Estimates, from a fitted model

For each compound: ML-estimated Debye θ [K]; ML-estimated heat of formation [eV/at.]; ML-estimated Young's modulus [GPa]
TiO4, 400, -1.90, 67
NbRhSe4, 220, -0.72, 66
YB2Ir, 440, -0.77, 264
Ir4Cu3SrS12, 290, -0.60, 109
BaCo2La9, 140, -0.11, 33.6
IrClO, 210, -0.64, 74
Mg2Mn2W, 320, 0.06, 121
P-3m1 Mg2.99Er0.01Sb1.5Bi0.5, 210, -0.46, 38.3
Al1.01Co0.495Ni0.4703Pt0.0248, 520, -0.62, 217
GdPt0.4Si1.6, 340, -0.96, 155
BaRu2Ge2, 260, -0.51, 103
Sn3V, 240, -0.07, 107
Tc4Cu3CeO12 (Im-3, no. 204), 470, -1.76, 193
Fe0.86Ga0.14, 400, -0.08, 185
BiZnYSe, 200, -1.01, 57
LaSc7Fe4P15, 490, -1.10, 174
CoNiAs2, 350, -0.33, 167
PtF2 (platinum(II) fluoride), 220, -1.22, 64
Pd0.6Mn1.55Ir5B2, 290, -0.33, 269
P4/nmm DyCuP2, 320, -0.96, 132
YTe5Pd, 170, -0.71, 48.5
Si0.02Bi0.98Se, 150, -0.30, 45.5
Cr6Pt6B, 350, -0.28, 265
Cr2LaRbO8, 280, -2.35, 49.9
P4/mbm Mg2CoIr5C2, 280, -0.15, 239
EuPd5, 260, -0.40, 138
Ir0.97Cu0.03O2, 420, -0.84, 250
ReFeBa2H6 (Fm-3m, no. 225), 270, -0.42, 73
Ca2SrP2, 320, -1.33, 64
TaSe0.54S1.46, 220, -1.13, 78
Sr3N2 (tristrontium dinitride), 290, -0.70, 69
FeSeS, 510, -0.46, 252